Machine-learning estimates, not calculations

cubic niobium-tin(100)/B1 cadmium oxide (100) by surrogate r2SCAN+rVV10 (remark: this method failed a lab check: work of separation) -> work of separation 2.32 J/m^2
face-centered cubic aluminum(111)/pyroxene-type BiGaO3(010) by surrogate r2SCAN+rVV10 (remark: this method failed a lab check: work of separation) -> work of separation 0.41 J/m^2
I4/mcm Co2B(101) on Imma BaPbO3(110) by surrogate r2SCAN+rVV10 (remark: this method failed a lab check: work of separation) -> work of separation 2.42 J/m^2
monoclinic Pd7Se2(10-1)/tetragonal zinc thiogallate (100) by surrogate r2SCAN+rVV10 (remark: this method failed a lab check: work of separation) -> work of separation 1.44 J/m^2
Im-3m Na(110) on Pm-3m TmIn3(100) by surrogate r2SCAN+rVV10 -> work of separation 1.1 J/m^2
hexagonal strontium(10-11)/cubic scandium trialuminide (100) by surrogate r2SCAN+rVV10 -> work of separation 1.66 J/m^2
cubic silicon(100)/spinel zinc chromite (100) by surrogate r2SCAN+rVV10 -> work of separation 2.93 J/m^2
trigonal tin disulfide (0001)/cubic cadmium telluride (110) by surrogate r2SCAN+rVV10 -> work of separation 0.18 J/m^2
hexagonal ruthenium(0001)/B1 thorium monoselenide (100) by surrogate r2SCAN+rVV10 -> work of separation 2.73 J/m^2
cubic zirconium carbide (100)/hexagonal Nb2AlC(10-10) by surrogate r2SCAN+rVV10 -> work of separation 1.72 J/m^2
Pmc21 AlGaN2(100) [wurtzite (11-20)] on Fdd2 Sr3P4(010) by surrogate r2SCAN+rVV10 -> work of separation 0.94 J/m^2
P63/mmc Be(10-10) on R-3c Ga2O3(10-11) by surrogate r2SCAN+rVV10 (remark: this method failed a lab check: work of separation) -> work of separation 2.59 J/m^2
antifluorite dirhodium phosphide (111)/cubic LaNi2(111) by surrogate r2SCAN+rVV10 -> work of separation 2.79 J/m^2
4H silicon carbide (10-10)/rhombohedral KPrTe2(10-14) by surrogate r2SCAN+rVV10 -> work of separation 1.14 J/m^2
α-V3S(110)/half-Heusler ThNiSn(100) by surrogate r2SCAN+rVV10 (remark: this method failed a lab check: work of separation) -> work of separation 2.19 J/m^2
B-terminated tantalum diboride (0001)–calcium(001) interface by surrogate r2SCAN+rVV10 (remark: this method has passed no lab check, and failed one on pairs that react) -> work of separation 2.93 J/m^2
cubic nickel monoaluminide (110)/cubic calcium sulfide (100) by surrogate r2SCAN+rVV10 (remark: this method failed a lab check: work of separation) -> work of separation 0.77 J/m^2
cubic lead selenide (110)/chalcopyrite copper indium telluride (110) by surrogate r2SCAN+rVV10 -> work of separation 0.76 J/m^2
P63mc CdS(10-10) on Pmn21 AgCd2GaS4(010) by surrogate r2SCAN+rVV10 -> work of separation 1.07 J/m^2
cubic LaCd(110)/orthorhombic scandium monosilicide (010) by surrogate r2SCAN+rVV10 -> work of separation 1.72 J/m^2
orthorhombic palladium tetrafluoride (100)/rhombohedral AgScO2(0001) by surrogate r2SCAN+rVV10 -> work of separation 1.91 J/m^2
Ir(111) on NbC(001) (rock salt structure) by surrogate r2SCAN+rVV10 (remark: this method has passed no lab check, and failed one on pairs that react) -> work of separation 3.48 J/m^2
I4/mmm TiGa3(001) on Fm-3m Ag(100) by surrogate r2SCAN+rVV10 -> work of separation 2.18 J/m^2
Fm-3m CoSi2(111) on I41/a AgTcO4(112) by surrogate r2SCAN+rVV10 (remark: this method failed a lab check: work of separation) -> work of separation 2.01 J/m^2